Surrogate-model predictions

1. AgScO2(0001) grown on LaCrO3(110): surrogate r2SCAN+rVV10 ideal work of separation (W$_{sep}$) 1.87 J/m^2
2. P63/mmc MoTe2(0001) on C2/m Ga4GeO8(001): surrogate r2SCAN+rVV10 ideal work of separation (W$_{sep}$) 0.38 J/m^2